Surrogate-model predictions for materials that may not exist (not first-principles results)

V5Si3 on CdTe(110) by ML-r²SCAN with HSE06 band edges (remark: this method failed a lab check) => Schottky barrier height for electrons -0.02 eV
TiRh3 on a Ge(111) substrate by ML-r²SCAN with HSE06 band edges (remark: this method failed a lab check) => Schottky barrier height for electrons 0.66 eV
Ta5B6 on a CdSe(000-1) substrate by ML-r²SCAN with HSE06 band edges (remark: this method failed a lab check) => Schottky barrier height for electrons 0.16 eV
Pt3Pb on ZnSe(110) by ML-r²SCAN with HSE06 band edges (remark: this method failed a lab check) => Schottky barrier height for electrons 1.14 eV
Ti2Ga on a Cd2SeTe(001) substrate by ML-r²SCAN with HSE06 band edges (remark: this method failed a lab check) => Schottky barrier height for electrons -0.05 eV
Cu3Se2 on AlGaN2(0001) by ML-r²SCAN with HSE06 band edges (remark: this method failed a lab check) => Schottky barrier height for electrons 1.31 eV
FeNi3 on an AlN(10-10) substrate by ML-r²SCAN with HSE06 band edges (remark: this method failed a lab check) => Schottky barrier height for electrons 3.08 eV
C49-TiSi2 on AlN(000-1) by ML-r²SCAN with HSE06 band edges (remark: this method failed a lab check) => Schottky barrier height for electrons 2.27 eV